ML estimates for materials that may not exist (not simulated directly).

Within ML-HSE06+SOC, GaAsP (P content 37.5%)/Hg0.125Zn0.875S0.0625Se0.9375 (substrate: Ge(110)) (remark: this method failed a lab check) is found to have an electron barrier from the first layer into the second of -0.28 eV.
AlGaP (Al content 25%)/GaAs (substrate: GaP(110)) was studied in ML-HSE06+SOC (remark: this method failed a lab check), where its electron barrier from the first layer into the second equals -0.11 eV.
Within ML-HSE06+SOC, AlPSb (Sb content 62.5%)/In0.4375Ga0.5625As0.25Sb0.75 (substrate: InP(001)) (remark: this method failed a lab check) is found to have an electron barrier from the first layer into the second of -0.23 eV.
Within ML-HSE06+SOC, ZnSSe (Se content 93.75%)/InAlAs (In content 31.25%) (substrate: InP(001)) (remark: this method failed a lab check) is found to have an electron barrier from the first layer into the second of 0.29 eV.
Within ML-HSE06+SOC, InAs/InGaAs (In content 50%) (substrate: In0.5Al0.5As0.3125P0.6875(110)) (remark: this method failed a lab check) is found to have an electron barrier from the first layer into the second of 0.21 eV.
Within ML-HSE06+SOC, SiGe (Ge content 65.625%)/SiGe (Ge content 87.5%) (substrate: GaAs(110)) (remark: this method failed a lab check) is found to have an electron barrier from the first layer into the second of 0.04 eV.
InGaAs (In content 93.75%)/InAlAs (In content 43.75%) (substrate: AlAs(110)) was studied in ML-HSE06+SOC (remark: this method failed a lab check), where its electron barrier from the first layer into the second equals 0.69 eV.
Within ML-HSE06+SOC, InAlP (In content 31.25%)/AlGaP (Al content 50%) (substrate: GaAs(001)) (remark: this method failed a lab check) is found to have an electron barrier from the first layer into the second of -0.08 eV.
SiGe (Ge content 34.375%)/Ge (substrate: Si(110)) was studied in ML-HSE06+SOC (remark: this method failed a lab check), where its electron barrier from the first layer into the second equals 0.06 eV.
Within ML-HSE06+SOC, AlAsSb (Sb content 75%)/CdSSe (Se content 56.25%) (substrate: InAs(001)) (remark: this method failed a lab check) is found to have an electron barrier from the first layer into the second of -1.08 eV.
Al0.25Ga0.75As0.375P0.625/Zn0.875Mg0.125S0.6875Te0.3125 (substrate: Al0.1875Ga0.8125P(001)) was studied in ML-HSE06+SOC (remark: this method failed a lab check), where its electron barrier from the first layer into the second equals -0.01 eV.
InGaN (In content 37.5%)/GaN (substrate: GaN(0001)) was studied in ML-HSE06+SOC (remark: this method failed a lab check), where its electron barrier from the first layer into the second equals 0.95 eV.
SiGe (Ge content 90.625%)/In0.75Ga0.25As0.8125P0.1875 (substrate: GaAs(110)) was studied in ML-HSE06+SOC (remark: this method failed a lab check), where its electron barrier from the first layer into the second equals -0.30 eV.
SiGe (Ge content 62.5%)/Si0.25Ge0.625Sn0.125 (substrate: Si0.75Ge0.25(001)) was studied in ML-HSE06+SOC (remark: this method failed a lab check), where its electron barrier from the first layer into the second equals -0.04 eV.
Within ML-HSE06+SOC, InAlN (In content 25%)/In0.25Al0.125Ga0.625N (substrate: GaN(0001)) (remark: this method failed a lab check) is found to have an electron barrier from the first layer into the second of -0.59 eV.
Within ML-HSE06+SOC, SiGe (Ge content 56.25%)/SiGe (Ge content 25%) (substrate: GaAs(001)) (remark: this method failed a lab check) is found to have an electron barrier from the first layer into the second of -0.29 eV.
InAsP (P content 62.5%)/AlSb (substrate: GaAs(001)) was studied in ML-HSE06+SOC (remark: this method failed a lab check), where its electron barrier from the first layer into the second equals 0.33 eV.
AlGaAs (Al content 37.5%)/InGaP (In content 43.75%) (substrate: InP(001)) was studied in ML-HSE06+SOC (remark: this method failed a lab check), where its electron barrier from the first layer into the second equals -0.05 eV.
Within ML-HSE06+SOC, In0.75Ga0.25As0.25P0.75/CdS (substrate: ZnSe(001)) (remark: this method failed a lab check) is found to have an electron barrier from the first layer into the second of -0.36 eV.
InAlP (In content 75%)/Al0.25Ga0.75As0.1875P0.8125 (substrate: GaP(110)) was studied in ML-HSE06+SOC (remark: this method failed a lab check), where its electron barrier from the first layer into the second equals 0.41 eV.
Within ML-HSE06+SOC, InAs/CdSe (substrate: GaAs(001)) (remark: this method failed a lab check) is found to have an electron barrier from the first layer into the second of 0.08 eV.
Within ML-HSE06+SOC, InP/In0.75Al0.25As on GaAs(110) (remark: this method failed a lab check) is found to have an electron barrier from the first layer into the second of -0.10 eV.
Within ML-HSE06+SOC, Al0.75Ga0.25As0.3125P0.6875/InGaP (In content 25%) (substrate: GaAs(001)) (remark: this method failed a lab check) is found to have an electron barrier from the first layer into the second of 0.31 eV.
In0.3125Ga0.6875As0.75Sb0.25/In0.875Ga0.125As0.3125P0.6875 (substrate: AlP(001)) was studied in ML-HSE06+SOC (remark: this method failed a lab check), where its electron barrier from the first layer into the second equals -0.09 eV.